KRb3As2O5(010) surface [Cm] | ML-DFT (r2SCAN) | ionisation energy: 3.64 eV
GaTm2Ge [P21/m], neutral missing thulium atom, Tm-rich | ML-DFT (r2SCAN) | formation energy E_f: 3.32 eV
Bi3BaO4SeI [P4/nmm] | ML-hybrid DFT (HSE06) | electronic dielectric constant: 7.20
Ga5Y3O12 garnet, oxygen self-interstitial | an ML model of the study of a defect (r2SCAN, against HSE06's band edges) (remark: further charges may be stable) | defect formation energy (DFE) with E_F at the center of the band gap, under defect-favoring growth conditions: 3.22 eV
TiMgK6As2S12 [P1] | ML-r2SCAN+rVV10 | modulus of elasticity in shear: 9.0 GPa
Rh3GaNa4S8 [P21/c] | ML-DFT (r2SCAN) | modulus of elasticity in shear: 34.2 GPa
crystalline RuW/a-HfO2 stack | ML-DFT (r2SCAN) (remark: a learned potential made the glass; this method failed a lab check) | effective workfunction Φ_eff: 4.22 eV
Al3InTe6 [P31] | ML-r2SCAN and r2SCAN+rVV10 | static dielectric constant: 10.5
Ag2Zn9Sc4Mg9 [I4/mmm] | ML-DFT (r2SCAN) | ρ(300 K): 20.3 μΩ-cm
BaHf0.75Ti0.25O3/Ba0.5Pb0.5Hf0.75Ti0.25O3 heterojunction (substrate: SrTiO3(001)) | an ML model of a dielectric-dependent hybrid with spin–orbit coupling (remark: this method failed a lab check) | conduction band step from BaHf0.75Ti0.25O3 to Ba0.5Pb0.5Hf0.75Ti0.25O3: -0.11 eV
C2H10Hf2F10P2 [Pm] | ML-r2SCAN+rVV10 | estimated energy band gap: 4.59 eV
AlInP2 [P-4m2], substitutional magnesium impurity at the aluminum site | ML-hybrid DFT (HSE06) (remark: further charges may be stable) | trap level E_t − E_v (0/1−): 0.04 eV